Learned estimates of DFT results for known or invented materials (not first-principles results)

HgVO₅SeF (space group #2), Nb-on-vanadium substitution (Nb_V) by ML-HSE06 (remark: further charges may be stable) → (+1/0) defect level above the top of the valence band 0.9 eV
a-Hf₀.₇₁Ca₀.₂₁Si₀.₀₈OxNy (N/(N+O) = 0.33) by ML-r²SCAN+rVV10 (remark: a learned potential made the glass) → tensile modulus 132 GPa
interface of In₀.₉₃₇₅Al₀.₀₆₂₅As₀.₅₆₂₅P₀.₄₃₇₅ with In₀.₃₁₂₅Ga₀.₆₈₇₅As₀.₅Sb₀.₅, strained to GaAs (110) by ML-HSE06 + spin-orbit coupling (remark: this method failed a lab check) → Ev(first layer) - Ev(second layer) -0.7 eV
interface of In₀.₅₆₂₅Ga₀.₄₃₇₅As₀.₁₈₇₅Sb₀.₈₁₂₅ with In₀.₁₈₇₅Al₀.₈₁₂₅As₀.₅Sb₀.₅, strained to InP (001) by ML-HSE06 + spin-orbit coupling (remark: this method failed a lab check) → Ev(first layer) - Ev(second layer) 0.8 eV